Provenance: each value below was estimated by a machine-learned model emulating the named method, and none was calculated or measured. Some random noise has been added.

The surrogate HSE06 number for the pair binding energy (neutral charge states, negative if unbound) of a defect pair in bulk 2H-WSe2 with C on the Se sublattice next to a single Sb atom replacing Se is 0.2 eV.
This section concerns a defect pair in MgO (Fm-3m) with one Hf atom in an interstitial position next to interstitial H, whose neutral-pair binding energy (positive when the pair is more stable than its separate neutral parts) in surrogate HSE06 is about 4.46 eV.
Within the surrogate r2SCAN approximation, the energy of segregation (dopant at the optimal interface site minus dopant in the semiconductor) for the TiGe2/Si(111) interface with an extra H atom between lattice sites (remark: an idealized interface) takes the value about -1.14 eV.
The surrogate r2SCAN value of the interfacial dopant segregation energy for the W_i defect at the Pd/Si(001) interface (remark: an idealized interface) is about -2.09 eV.
For the nearest-neighbour configuration of one Pd atom in place of a host Be atom and a single S atom replacing O in wurtzite BeO, the surrogate HSE06 binding energy (neutral pair relative to its separate neutral parts, positive if bound) is 1.56 eV.
